## Ga₂NbScO₆ (Pmn2₁)
ML-DFT-r2SCAN results
formation energy per atom: -2.66 eV atom⁻¹

## AlReCrTi(211) surface (F-43m)
ML-DFT-r2SCAN results
work function Φ: 4.01 eV

## Co₆TaGe₆ (Immm)
ML-DFT-r2SCAN results
Drude plasma energy ħΩ_p: 2.81 eV

## C₁₄H₁₅N₃O₄S (P-1)
ML-r²SCAN+rVV10 results
CBM effective mass: 8.3 mₑ

## Ge₀.₉₀₆₂₅Si₀.₀₉₃₇₅/Ge₀.₁₂₅Si₀.₈₇₅ heterojunction, strained to Si₀.₆₂₅Ge₀.₃₇₅ (001)
ML-HSE06 + spin-orbit coupling results
remark: this method failed a lab check
valence band offset (Si₀.₀₉₃₇₅Ge₀.₉₀₆₂₅ relative to Si₀.₈₇₅Ge₀.₁₂₅): 0.70 eV

## WSi₂N₄ monolayer/Cu(111) interface
ML-r²SCAN+rVV10 results
unrelaxed W_sep: 0.45 J/m2

## Sn(100) on LaInO₃(001)
ML-r²SCAN+rVV10 with HSE06 band edges results
n-type Schottky barrier height: 1.35 eV

## rhombohedral Sr₃P₂O₈(01-12)/cubic Co₃O₄(100) heterostructure
ML-r²SCAN+rVV10 with HSE06 band edges results
valence band offset (Sr₃P₂O₈ relative to Co₃O₄): -0.99 eV